Surrogate-model predictions

| Crystal | Symmetry | System | Method | Remark | Transition level above valence band (+1/-1) [eV] |
|---|---|---|---|---|---|
| monoclinic HfO2 | No. 14 | defect pair of As at the Hf position and Sn at the Hf position | surrogate HSE | shallow levels aren't counted | 3.28 |